ML estimates

We ran ML-r2SCAN+rVV10 on a-Si$_{0.51}$Hf$_{0.25}$Ta$_{0.24}$O$_{x}$ (remark: a learned potential made the glass) and found that its mass density is 5.07 g/cm³.

We ran ML-r2SCAN+rVV10 on a-Te$_{0.62}$Ge$_{0.2}$S$_{0.18}$ (remark: a learned potential made the glass) and found that its mass density is 4.92 g/cm³.

When a-Hf$_{0.9}$Zr$_{0.06}$Y$_{0.04}$O$_{x}$ is calculated with ML-r2SCAN+rVV10 (remark: a learned potential made the glass), the mass density is 9.14 g/cm³.

We ran ML-r2SCAN+rVV10 on In$_{0.85}$Si$_{0.15}$ metallic glass (remark: a learned potential made the glass) and found that its mass density is 6.19 g/cm³.

When amorphous hafnium lanthanum silicon oxynitride (Hf$_{0.66}$La$_{0.26}$Si$_{0.08}$O$_{1.225}$N$_{0.43}$) is calculated with ML-r2SCAN+rVV10 (remark: a learned potential made the glass), the mass density is 8.24 g/cm³.

When a-Sn$_{0.76}$W$_{0.14}$Zn$_{0.1}$O$_{x}$ is calculated with ML-r2SCAN+rVV10 (remark: a learned potential made the glass), the mass density is 6.55 g/cm³.

We ran ML-r2SCAN+rVV10 on a-Ta$_{0.52}$Si$_{0.4}$Nb$_{0.08}$O$_{x}$ (remark: a learned potential made the glass) and found that its mass density is 5.15 g/cm³.

When amorphous Al43Ti40Hf17 oxide is calculated with ML-r2SCAN+rVV10 (remark: a learned potential made the glass), the mass density is 4.80 g/cm³.

We ran ML-r2SCAN+rVV10 on melt-quenched amorphous Si28Mg8.5Ca4.1O41N18.4 (remark: a learned potential made the glass) and found that its mass density is 2.78 g/cm³.

We ran ML-r2SCAN+rVV10 on amorphous Ta62Hf22Zn9Nb7 oxide (remark: a learned potential made the glass) and found that its mass density is 7.67 g/cm³.

We ran ML-r2SCAN+rVV10 on a-In$_{0.48}$Sn$_{0.42}$Si$_{0.1}$O$_{x}$ (remark: a learned potential made the glass) and found that its mass density is 6.34 g/cm³.

When W$_{0.66}$Cu$_{0.24}$Si$_{0.1}$ metallic glass is calculated with ML-DFT-r2SCAN (remark: a learned potential made the glass), the mass density is 15.72 g/cm³.

When a-Hf$_{0.68}$W$_{0.23}$Y$_{0.09}$O$_{x}$ is calculated with ML-r2SCAN+rVV10 (remark: a learned potential made the glass), the mass density is 8.05 g/cm³.

When amorphous Mo88W12 is calculated with ML-DFT-r2SCAN (remark: a learned potential made the glass), the mass density is 11.00 g/cm³.

We ran ML-r2SCAN+rVV10 on amorphous indium gallium tin oxide (Ga/(In+Ga+Sn) = 0.37, Sn/(In+Ga+Sn) = 0.25) (remark: a learned potential made the glass) and found that its mass density is 6.30 g/cm³.

When a-Hf$_{0.4}$S$_{0.32}$Sb$_{0.19}$Se$_{0.09}$ is calculated with ML-r2SCAN+rVV10 (remark: a learned potential made the glass), the mass density is 8.70 g/cm³.

We ran ML-r2SCAN+rVV10 on a-SnGeO$_{x}$ (Sn:Ge = 69:31) (remark: a learned potential made the glass) and found that its mass density is 5.87 g/cm³.

We ran ML-DFT-r2SCAN on Zr$_{0.61}$Ir$_{0.25}$Ta$_{0.14}$ metallic glass (remark: a learned potential made the glass) and found that its mass density is 10.66 g/cm³.

We ran ML-r2SCAN+rVV10 on a-Hf$_{0.83}$Zn$_{0.17}$O$_{x}$ (remark: a learned potential made the glass) and found that its mass density is 9.10 g/cm³.

When amorphous Sn54Na32La14 oxynitride with 24% N is calculated with ML-r2SCAN+rVV10 (remark: a learned potential made the glass), the mass density is 5.58 g/cm³.

We ran ML-r2SCAN+rVV10 on a-Se$_{0.48}$Te$_{0.24}$Ge$_{0.22}$Sb$_{0.06}$ (remark: a learned potential made the glass) and found that its mass density is 4.72 g/cm³.

When a-Hf$_{0.44}$La$_{0.33}$Zr$_{0.23}$O$_{x}$ is calculated with ML-r2SCAN+rVV10 (remark: a learned potential made the glass), the mass density is 7.40 g/cm³.

When a-Mg$_{0.36}$Zn$_{0.27}$Hf$_{0.22}$Ga$_{0.15}$O$_{x}$ is calculated with ML-r2SCAN+rVV10 (remark: a learned potential made the glass), the mass density is 5.84 g/cm³.

We ran ML-r2SCAN+rVV10 on a-S$_{0.55}$Se$_{0.34}$As$_{0.11}$ (remark: a learned potential made the glass) and found that its mass density is 3.05 g/cm³.